Properties predicted by machine learning for real and hypothetical materials (not simulated directly)

- Hf2CuSi2As2Au (P-4m2), (112) surface: ML-r²SCAN E<sub>vac</sub> − E<sub>F</sub> 4.52 eV
- Pt(111) on SiO2(0001) (quartz structure): ML-r2SCAN+rVV10 with HSE06 band edges φ<sub>Bn</sub> 3.51 eV
- YTl<sub>2</sub>KBr<sub>6</sub> (No. 146): ML-r2SCAN+rVV10 hole effective mass 3.01 m_0
- CuBS2 (I-42d), F on S's site: ML-r2SCAN with HSE06 band edges (remark: further charges may be stable) (+/0) donor level above the valence band 1.76 eV